Surrogate-model predictions

formula & method & remark & W_sep [J m⁻²] \\
\hline
LaZn5(11-21) [P6/mmm]/BeSiN2(010) [Pna21] interface & ML-estimated r2SCAN+rVV10 & this method failed a lab check: work of separation & 1.97 \\
CdS(110) [F-43m]/SiO2(10-11) [P3221] interface & ML-estimated r2SCAN+rVV10 & - & 1.37 \\
CrB4(100) [Pnnm]/Hf3Ge2(100) [P4/mbm] interface & ML-estimated r2SCAN+rVV10 & - & 4.45 \\
LaZn(110) [Pm-3m]/Sc2Se3(001) [Fddd] interface & ML-estimated r2SCAN+rVV10 & this method failed a lab check: work of separation & 1.48 \\
BaF2(110) [Fm-3m]/GdGaO3(001) [Pnma] interface & ML-estimated r2SCAN+rVV10 & - & 1.1 \\
ZrAl3(001) [I4/mmm]/Bi4Te3(10-11) [R-3m] interface & ML-estimated r2SCAN+rVV10 & this method failed a lab check: work of separation & 1.49 \\
Hf3Si2(110) [P4/mbm]/Pd2Si(11-21) [P-62m] interface & ML-estimated r2SCAN+rVV10 & - & 3.93 \\
P63/mmc Be(0001) on Cmcm NbB(001) & ML-estimated r2SCAN+rVV10 & - & 3.61 \\
Ir(100) [Fm-3m]/Co2MnSi(110) [Fm-3m] interface & ML-estimated r2SCAN+rVV10 & - & 5.38 \\
Cu(111) [Fm-3m]/PrB6(111) [Pm-3m] interface & ML-estimated r2SCAN+rVV10 & - & 2.19 \\
Pm-3m YZn(100) on P63/mmc Zr(0001) & ML-estimated r2SCAN+rVV10 & - & 3.08 \\
Ir(111)/Al2SiO5(001) & ML-estimated r2SCAN+rVV10 & this method failed a lab check: a work of adhesion's change between two substrates & 1.11 \\
RuAl(110) on GeO2(0001) (quartz structure) & ML-estimated r2SCAN+rVV10 & this method failed a lab check: a work of adhesion's change between two substrates & 0.56 \\
YB12(111) [Fm-3m]/SrSb2O6(11-20) [P-31m] interface & ML-estimated r2SCAN+rVV10 & this method failed a lab check: work of separation & 2.88 \\
Y4C5(010) [Pbam]/Ti3AlN(110) [Pm-3m] interface & ML-estimated r2SCAN+rVV10 & - & 3.8 \\
La(001)/C49-structured TiSi2(111) & ML-estimated r2SCAN+rVV10 & this method has passed no lab check, and failed one on pairs that react & 2.57 \\
Ca3BiN(110) [Pm-3m]/GaPO4(10-12) [P3121] interface & ML-estimated r2SCAN+rVV10 & - & 1.86 \\
Cu3Ge(100) [Pmmn]/CaAg(010) [Cmcm] interface & ML-estimated r2SCAN+rVV10 & - & 1.76 \\
Ti(10-10) [P63/mmc]/Zr(0001) [P63/mmc] interface & ML-estimated r2SCAN+rVV10 & - & 3.91 \\
MgAg(111) [Pm-3m]/CaS(100) [Fm-3m] interface & ML-estimated r2SCAN+rVV10 & this method failed a lab check: work of separation & 0.84 \\
TbZn(110) [Pm-3m]/Sr3SnO(110) [Pm-3m] interface & ML-estimated r2SCAN+rVV10 & - & 1.25 \\
ScPt(110) [Pm-3m]/BaTiO3(110) [P4mm] interface & ML-estimated r2SCAN+rVV10 & this method failed a lab check: work of separation & 1.93 \\
ScAl3(111) [Pm-3m]/ThSe(100) [Fm-3m] interface & ML-estimated r2SCAN+rVV10 & - & 1.51 \\
YGa2(0001) [P6/mmm]/CuBSe2(110) [I-42d] interface & ML-estimated r2SCAN+rVV10 & this method failed a lab check: work of separation & 1.89 \\